Estimates, from a fitted model

# ML-estimated direct band-gap energy [eV]; ML-estimated indentation hardness [HV]; ML-estimated E_g [electron volts]; ML-estimated bulk modulus K [GPa]
Ca3AlSb3 is 1.0 292 0.92 41
cubic Eu3Ag2Sn2Te8 (I-43d) is 1.2 146 0.99 32
Gd6Ho2Te9S3 is 0.9 204 0.85 54
Tb3Ag2Sn2Te8 is 0.8 156 0.60 41
BeBP2N5 is 6.0 2372 5.63 190
La1.42Bi0.58S3 is 1.8 240 1.46 63
NaGa2AgSe4 is 2.1 198 2.02 41
Yb2FeBr5 is 1.9 125 2.16 24